- In₂MgO₆Ti (R3): ML-r2SCAN (remark: without LO-TO splitting) highest zone-center phonon 675 cm⁻¹
- Al₃B₄LaO₁₂ (R32): ML-r2SCAN (remark: without LO-TO splitting) highest zone-center phonon 1353 cm⁻¹